Estimates, from a fitted model

For each compound: ML-estimated elastic constant C44 [GPa]; ML-estimated melting point [K]; ML-estimated Debye temperature [K]; ML-estimated nanoindentation hardness [GPa]
NbVW is 59, 2472, 324, 5.3
CaAl3 is 44.7, 1258, 462, 2.99
PbMg0.7Nb0.3O3 is 63, 1447, 358, 5.7
Al17S15 is 17.8, 1356, 382, 2.87
ScTe2 is 24.1, 1555, 225, 1.88
Sr2Cr2SeO10 is 30.8, 1293, 359, 3.98
CaNi6 is 72, 1584, 412, 4.10
CaHfPb2ClF9 is 26.4, 1047, 252, 1.86
TlAuSe2 is 13.5, 804, 132, 0.86
K3ScCl6 is 8.4, 954, 226, 0.72
Zr6Al2Ni is 56, 1672, 315, 6.7
SrK2PdCl4Br2 is 10.1, 788, 177, 1.05
YV6Si6 is 118, 2009, 654, 12.1
RbCaCl3 (rubidium calcium chloride) is 9.1, 1032, 230, 0.436
V23N6 (Fm-3m) is 80, 2040, 502, 8.3
Sc2AgBr7 is 5.9, 799, 145, 0.93